Machine-learning estimates, not calculations

{"formula": "alpha-quartz SiO2", "sg": "P3_221", "case": "Nb-Ga pair (Nb_Si–Ga_Si)", "xc": "ML-predicted HSE06", "binding energy (positive if they attract) (Fermi level at the valence band's top) [eV]": 0.25}
{"formula": "3C-SiC", "sg": "F-43m", "case": "vacancy-Cl pair (V_C–Cl_C)", "xc": "ML-estimated HSE06", "binding energy (positive if they attract) (Cl_C(+1) + v_C(+2) → Cl_C–v_C(+3)) [eV]": 0.83}